Approximate values from a learned model for known or invented materials (not simulated directly)

ML-r2SCAN meta-GGA predicts that KBaYIn7Fe3Ni3 (C2/m) has a shear modulus of 26 GPa.
ML-r2SCAN+rVV10 gives BaYPt (C2/m, monoclinic) a shear modulus of 11 GPa.
ML-r2SCAN+rVV10 gives amorphous As7Se77Te16 (remark: a learned potential made the glass) a Young's modulus of 14 GPa.
an ML model of the study of a defect (r2SCAN, against HSE06's band edges) predicts that H_i in barium orthogermanate (Ba2GeO4) (Pna21, orthorhombic) (remark: further charges may be stable) has a defect's formation energy in mid-gap, under the growth that favours it of 0.7 eV.
ML-HSE06 hybrid DFT gives amorphous Si0.58Sc0.42O1.79 (remark: a learned potential made the glass) an estimated gap with tail states of 5.6 eV.
ML-r2SCAN meta-GGA gives Y6Mg3TcAu2N5 (P-3m1, trigonal) a mean linear thermal expansion at 300 K of 11 ppm/K.
ML-HSE06 + spin-orbit coupling gives the InP0.6875As0.3125/Zn0.8125Cd0.1875S0.5625Se0.4375 heterojunction on Co(110) (remark: this method failed a lab check) a hole barrier from the first layer into the second of 1.1 eV.
ML-r2SCAN meta-GGA predicts that InP3/AlN(0001) has an interface energy of 2.0 J/m².